Li3NbTe4 [P-43m, no. 215], Mn_Nb / ML-DD-RSH-CAM (remark: further charges may be stable) / E_c − ε(-/0): 1.45 eV
Sm2W3O12 [Pbcn, no. 60], O_i / ML-r²SCAN with HSE06 band edges (remark: further charges may be stable; 4f levels left out) / E_c − ε(-/0): 2.78 eV
BaSi2O2N2 [Pbcn, no. 60], C_N / ML-HSE (remark: further charges may be stable) / E_c − ε(-/0): 2.21 eV
ZrGa2CuSbTe4S6 [I-4m2], Te vacancy / ML-r²SCAN with HSE06 band edges (remark: further charges may be stable) / E_c − ε(-/0): 0.51 eV
LiCdAlTe3 [Cm, no. 8], Vac_Te / ML-r²SCAN+rVV10 with HSE06 band edges (remark: further charges may be stable) / E_c − ε(-/0): 0.57 eV
ordered Hf0.875Zr0.125O2 [P1, no. 1], Ru_Hf / ML-HSE (remark: further charges may be stable) / E_c − ε(-/0): 3.43 eV
ordered Ge0.3125Si0.6875 [P1, no. 1], Os_Ge / ML-DD-RSH-CAM (remark: further charges may be stable) / E_c − ε(-/0): 0.21 eV
InHfSbS5 [Pnma, no. 62], Vac_Hf / ML-DD-RSH-CAM (remark: further charges may be stable) / E_c − ε(-/0): 1.07 eV
TaOI2 [C2/m, no. 12], F_O / ML-r²SCAN+rVV10 with HSE06 band edges (remark: further charges may be stable) / E_c − ε(-/0): 0.01 eV
Li4P2S6 (lithium hexathiohypodiphosphate) [P-3m1, no. 164], Cl_S / ML-r²SCAN with HSE06 band edges (remark: further charges may be stable) / E_c − ε(-/0): 1.71 eV
ordered SrGe0.5Sn0.5As2 [I-4, no. 82], Vac_As / ML-r²SCAN with HSE06 band edges (remark: further charges may be stable) / E_c − ε(-/0): 0.62 eV
BaSnP2 [I-42d], P vacancy / ML-HSE (remark: further charges may be stable) / E_c − ε(-/0): 0.74 eV